| crystal | symmetry | case | functional | remark | result |
|---|---|---|---|---|---|
| PrLiO<sub>2</sub> | P2<sub>1</sub>/c, monoclinic | N-on-O substitution (N<sub>O</sub>) | ML-r2SCAN with HSE06 band edges | further charges may be stable; 4f levels left out | E(0/1-) - E<sub>VBM</sub> 1.97 eV |
| ScRh deposited on Ge (001) | - | - | ML-r2SCAN with HSE06 band edges | this method failed a lab check | Φ<sub>Bn</sub> 0.32 eV |
| InRuY<sub>2</sub> | Fm-3m, cubic | (110)-oriented surface | ML-r²SCAN | - | work function φ 3.52 eV |
| a-Al<sub>0.71</sub>Si<sub>0.29</sub>O<sub>0.93</sub>N<sub>0.48</sub> | - | - | ML-r²SCAN | a learned potential made the glass | estimated E<sub>g</sub> (with band tails) 3.27 eV |
| Hf3Ni3N | Fd-3m | - | ML-r²SCAN | - | enthalpy of formation -0.88 eV atom⁻¹ |
| InGaN (In content 12.5%)/In<sub>0.0625</sub>Al<sub>0.6875</sub>Ga<sub>0.25</sub>N heterojunction on InN(0001) | - | - | ML-HSE06 + SOC | this method failed a lab check | conduction band offset of In<sub>0.0625</sub>Al<sub>0.6875</sub>Ga<sub>0.25</sub>N with respect to In<sub>0.125</sub>Ga<sub>0.875</sub>N 0.73 eV |
| Cu<sub>2</sub>Ba<sub>4</sub>O<sub>7</sub> | P2<sub>1</sub>/c, monoclinic | Cu on the Ba site (Cu<sub>Ba</sub>) | ML-HSE06 | further charges may be stable | E(1+/0) - E<sub>VBM</sub> 0.41 eV |
| MoGd<sub>8</sub>S<sub>3</sub>O<sub>24</sub> | Cc, monoclinic | - | ML-r2SCAN+U | - | enthalpy of formation -2.95 eV atom⁻¹ |
| PtTiO<sub>3</sub> | P6<sub>3</sub>22, hexagonal | (20-21)-oriented surface | ML-r2SCAN+rVV10 | - | ionization potential 5.54 eV |
| Ca5ErSe6 | C2/m | - | ML-r²SCAN | - | plasma frequency 2.81 eV |
| Fm-3m Ca(110) on Fm-3m CaSe(100) | - | - | ML-r2SCAN+rVV10 | this method failed a lab check | ideal work of separation 0.58 J/m^2 |
| RhZnV<sub>4</sub> | P4/mmm, tetragonal | - | ML-r²SCAN | - | plasma frequency 3.25 eV |